# Values estimated by a neural network

CsCuSe<sub>2</sub> [Cmcm], As<sub>Se</sub> center / ML-HSE (remark: further charges may be stable) / (0/-) acceptor level above the valence band: 1.16 eV
Ta<sub>2</sub>FePtSn<sub>2</sub> [I-42d], Mn<sub>Sn</sub> center / ML-r2SCAN with HSE06 band edges (remark: further charges may be stable) / (0/-) acceptor level above the valence band: 0.69 eV
ordered Ge<sub>0.5</sub>Si<sub>0.5</sub>O<sub>2</sub> [P3<sub>1</sub>21], N<sub>O</sub> center / ML-r2SCAN with HSE06 band edges (remark: further charges may be stable) / (0/-) acceptor level above the valence band: 3.59 eV
Ba<sub>3</sub>Al<sub>2</sub>Ge<sub>2</sub>Se<sub>6</sub> [I-42d], In<sub>Al</sub> center / ML-r2SCAN with HSE06 band edges (remark: further charges may be stable) / (0/-) acceptor level above the valence band: 1.21 eV
Al8SbAs7 [F-43m], Sn on Sb's site / ML-HSE (remark: further charges may be stable) / (0/-) acceptor level above the valence band: 0.57 eV
CuGaSeS [I2<sub>1</sub>2<sub>1</sub>2<sub>1</sub>], Cr<sub>Ga</sub> center / ML-r2SCAN with HSE06 band edges (remark: further charges may be stable) / (0/-) acceptor level above the valence band: 1.21 eV
ThOSe [P4/nmm], Y on Th's site / ML-DD-RSH-CAM (remark: further charges may be stable) / (0/-) acceptor level above the valence band: 0.00 eV
Cs<sub>6</sub>Na<sub>3</sub>GaSb<sub>4</sub> [P6<sub>3</sub>/mmc], Mg<sub>Ga</sub> center / ML-HSE (remark: further charges may be stable) / (0/-) acceptor level above the valence band: 0.53 eV